Machine-learning estimates, not calculations

Formula & Theory & Remark & Work of separation [J/m²] \\
\hline
Cr5B3(101)/ZrGe(110) interface & ML-r2SCAN+rVV10 & - & 3.74 \\
Ta6S(100)/ferroelectric orthorhombic ZrO2(100) interface & ML-r2SCAN+rVV10 & this method failed a lab check: work of separation & 2.26 \\
Na3Sb(0001)/SrSi6N8(010) interface & ML-r2SCAN+rVV10 & - & 0.75 \\
Pnnm RuSb2(110) on Pnma YScO3(001) & ML-r2SCAN+rVV10 & - & 0.8 \\
P-6m2 MoP(10-11) on P63/mmc Ti2InN(0001) & ML-r2SCAN+rVV10 & - & 4.7 \\
NbSe2(0001)/Ni3Sn4(20-1) interface & ML-r2SCAN+rVV10 & - & 1 \\
Zr5Si3(0001)/Nb(111) interface & ML-r2SCAN+rVV10 & - & 4.47 \\
ErSb(100)/KLaS2(10-14) interface & ML-r2SCAN+rVV10 & this method failed a lab check: work of separation & 0.97 \\
RuB2(110)/Mg(0001) interface & ML-r2SCAN+rVV10 & - & 2.63 \\
Pm-3m LaMg(100) on Fddd TiSi2(111) & ML-r2SCAN+rVV10 & - & 2.77 \\
In(110)/LaOF(001) interface & ML-r2SCAN+rVV10 & this method failed a lab check: work of separation & 0.46 \\
AgCl(100)/AgLaOS(001) interface & ML-r2SCAN+rVV10 & - & 1.07 \\